glassy zinc oxynitride (ZnO0.459N0.361); ML-r2SCAN meta-GGA (remark: a learned potential made the glass); dielectric constant κ (static) 14
glassy La0.86Hf0.14Ox; ML-r2SCAN meta-GGA (remark: a learned potential made the glass); dielectric constant κ (static) 26